Machine-learning estimates, not calculations

crystal  theory  remark  work per unit area to separate the interface into two free surfaces [J/m^2]
D03 LaMg$_3$ (100)/cubic BaSe (100) junction  ML-r²SCAN+rVV10  this method failed a lab check: work of separation  0.65
hexagonal Al$_5$C$_3$N (0001)/cubic PbSe (111) junction  ML-r²SCAN+rVV10  -  0.4
hexagonal Hf$_5$Al$_3$N (10$\bar{1}$0)/orthorhombic Sb$_2$Se$_3$ (100) junction  ML-r²SCAN+rVV10  this method failed a lab check: work of separation  2.05
body-centered cubic Ta (110)/tetragonal TbPO$_4$ (110) junction  ML-r²SCAN+rVV10  this method failed a lab check: work of separation  1.69